# Surrogate-model predictions for known or invented materials

compound & symmetry & method & bulk modulus [GPa] \\
\hline
U4Hf5P10 & #12 & ML-r2SCAN meta-GGA & 106 \\
Sc3SeS3 & #214 & ML-r²SCAN+rVV10 & 73 \\
MnSbTe & P213 & ML-r²SCAN+rVV10 & 52 \\
CsHg2Pb4 & Cmmm & ML-r²SCAN+rVV10 & 27 \\